ML-HSE06 hybrid DFT gives interstitial H in C [Fd-3m] (remark: further charges may be stable) a transition level ε(1+/0) measured from the VBM of 1.4 eV.

ML-r2SCAN meta-GGA predicts that Mg2BeO3 [Pmn21] has a high-frequency dielectric constant ε_∞ of 2.9.

ML-r2SCAN meta-GGA gives the (Ni_Y + Y_Ni) defect complex in Y7Ni2O6 [C2/m] (charge: 0) a defect formation energy E_form of a closely spaced antisite pair of 5.5 eV.

ML-HSE06+D3 predicts that PaNiKS3 [Cmcm] has an estimated band-gap energy of 1.5 eV.